Estimated by a model fitted to DFT

## Fm-3m Cu(110) on Pnma InSbS3(001)
surrogate r²SCAN+rVV10 results
remark: this method failed a lab check: work of separation
work of separation W_sep: 1.5 J/m2

## M-GdNbO₄(221̄)/rhombohedral MgAl₂Se₄(0001) stack
surrogate r²SCAN+rVV10 results
work of separation W_sep: 0.46 J/m2

## cubic RuSi(100)/trigonal La₂O₃(0001) stack
surrogate r²SCAN+rVV10 results
work of separation W_sep: 1.45 J/m2

## cubic Nb₃Sn(100)/rhombohedral NaN₃(011̄2) stack
surrogate r²SCAN+rVV10 results
remark: this method failed a lab check: work of separation
work of separation W_sep: 1.19 J/m2

## body-centered cubic W(110)/antifluorite Na₂Te(110) stack
surrogate r²SCAN+rVV10 results
remark: this method failed a lab check: work of separation
work of separation W_sep: 1.08 J/m2

## R-3c TeO3(01-12) on Fm-3m ZrO2(111)
surrogate r²SCAN+rVV10 results
work of separation W_sep: 1.28 J/m2

## tetragonal Zr₃GeO₈(001)/orthorhombic ScAlN₂(010) [wurtzite (10-10)] stack
surrogate r²SCAN+rVV10 results
work of separation W_sep: 2.09 J/m2

## Mo(110)/Zr-terminated SrZrO₃(101) (orthorhombic perovskite type) interface
surrogate r²SCAN+rVV10 results
remark: this method failed a lab check: a work of adhesion's change between two substrates
work of separation W_sep: 1.73 J/m2

## orthorhombic Ti₉Se₂(010)/cubic PdCu₃(110) stack
surrogate r²SCAN+rVV10 results
work of separation W_sep: 2.72 J/m2

## hexagonal Re(101̄0)/cubic RhSi(100) stack
surrogate r²SCAN+rVV10 results
work of separation W_sep: 3.89 J/m2

## body-centered cubic V(110)/tetragonal TiAl₃(001) stack
surrogate r²SCAN+rVV10 results
work of separation W_sep: 4.06 J/m2

## Fe2P-type Pd₂Si(112̄1)/hexagonal close-packed Os(0001) stack
surrogate r²SCAN+rVV10 results
work of separation W_sep: 4.25 J/m2

## ζ-Fe2N-type W₂C(101)/α-Ga(111) stack
surrogate r²SCAN+rVV10 results
work of separation W_sep: 3.59 J/m2

## orthorhombic Ag₃Sn(021)/δ-TaNi₃(010) stack
surrogate r²SCAN+rVV10 results
work of separation W_sep: 3.19 J/m2

## hexagonal perovskite Ba₅Nb₄O₁₅(0001)/cuprite Cu₂O(111) stack
surrogate r²SCAN+rVV10 results
work of separation W_sep: 1.2 J/m2

## tetragonal Nb₃Si₂(111)/H-phase Ti₂AlN(0001) stack
surrogate r²SCAN+rVV10 results
work of separation W_sep: 4.24 J/m2